However they are worded, all statements below give machine-learned estimates of the named method's results, not calculations or measurements. Some random noise has been added.

If surrogate HSE06 is used for the Pt–Cu complex (Pt_i–Cu_Si) in zinc-blende SiGe (ordered mixed crystal), the resulting binding energy Eb (> 0 is attractive) for neutral pair from neutral constituents is 1.9 eV.
For the work of adhesion (energy per area to part the interface into relaxed surfaces, leaving the impurity where the energy is lower) of the Ir(111)/OsB<sub>2</sub>(110) junction incorporating 4.5 atoms/nm² of Mn (remark: this method has passed no lab check, and failed one on pairs that react), surrogate r2SCAN+rVV10 yields 4.4 J m-2.
The value we adopt for the surrogate r2SCAN work of separation of Co(0001) on La<sub>2</sub>O<sub>3</sub>(0001) with C impurities at 3.7e14 cm⁻² trapped beneath the film (remark: not checked against measurements) is 1.6 J m-2.
Property: relaxed work of separation (impurity left on the energetically preferred surface); system: HfSi(111) coated with Ag(001), with 1.2e15 atoms/cm² of Al at the boundary (remark: this method has passed no lab check, and failed one on pairs that react); surrogate r2SCAN+rVV10 value: 2.2 J m-2.
This section concerns an extra Mn atom between lattice sites located at the Si(111)/IrGa boundary (remark: an idealized interface), whose energy of segregation (dopant at the optimal interface site minus dopant in the semiconductor) in surrogate r2SCAN is -2.2 eV.
System: the Sc-Cr pair (Sc_Si–Crᵢ) in zinc-blende SiGe (ordered alloy); functional: surrogate HSE06; binding energy (neutral pair from neutral constituents, positive if bound): 1.7 eV.
The entry for substitutional In at the amorphous TiO<sub>2</sub>/Si(001) interface (remark: an idealized interface; a learned potential made the glass) records the surrogate r2SCAN segregation energy (energy change on moving the dopant from inside the semiconductor to its most stable interface site) as about 0.0 eV.
The short answer is that the surrogate r2SCAN+rVV10 separation energy per unit area (after relaxation, impurity kept on the side that minimizes the energy) for Cr(110) deposited over 2.9e14 atoms/cm² of O on N-ended ε-TaN-type TaN(11-21) (remark: this method has passed no lab check, and failed one on pairs that react) is 2.9 J m-2.
With the surrogate r2SCAN functional, the energy of segregation (dopant at the optimal interface site minus dopant in the semiconductor) for an interface between HfSi (FeB type) and SiGe(001) containing a substitutional Ga atom (remark: an idealized interface) works out to -0.2 eV.
Density functional theory with surrogate HSE06 puts the E_b (neutral defects, positive means attraction) for a defect pair of a substitutional Sr impurity at the Si site and a substitutional vanadium impurity at the Si site in zinc-blende SiGe (F4̄3m, atomically ordered alloy) at about 1.4 eV.
Based on surrogate HSE06, the binding energy E_b for neutral pair from neutral constituents (energy cost of separating the pair) for Mg on La's site next to interstitial Ag in rhombohedral LaAlO3 (R-3c) is estimated at 6.1 eV.
The surrogate HSE06 data give the neutral complex binding energy for the 1NN complex of O occupying one S site with N substituting for S in single-layer WS<sub>2</sub> as 0.4 eV.
The surrogate r2SCAN+rVV10 value of the relaxed separation work for the interface between Mo(110) and Ru-ended RuSi(111) containing a sheet density of 5.1e14 Cr atoms per cm² (remark: this method has passed no lab check, and failed one on pairs that react) is 4.93 J m-2.
Density functional theory with surrogate HSE06 puts the defect-pair binding energy (all species neutral, positive for attraction) for the first-neighbour pair formed by Re on the W sublattice and a single Sn atom replacing W in single-layer WSe<sub>2</sub> at 1.06 eV.
The bulk-to-interface segregation energy obtained with surrogate r2SCAN for one vanadium atom in an interstitial position in the interfacial region of Ni<sub>2</sub>Si (Co2Si type)/SiGe(110) (remark: an idealized interface) is about -2.0 eV.
Surrogate r2SCAN puts the bulk-to-interface segregation energy for interstitial Nb at the SiGe(001) face beneath a layer of alpha-FeSi<sub>2</sub> (remark: an idealized interface) at about -2.6 eV.
Applied to Ta(110)/tetragonal zirconia-type ZrO<sub>2</sub>(001) with S at 0.60 monolayer coverage between film and substrate (remark: this method failed a lab check: a work of adhesion's change between two substrates), surrogate r2SCAN+rVV10 gives the relaxed separation work (lower of the values for leaving the impurity on the film or on the substrate) as 0.48 J m-2.
Question: For the Ni_Si–Ta_i pair in zinc-blende SiGe (No. 216, alloy in an ordered configuration), what is the binding energy (> 0 is attractive) for neutral defects in surrogate HSE06? Answer: about 2.39 eV.
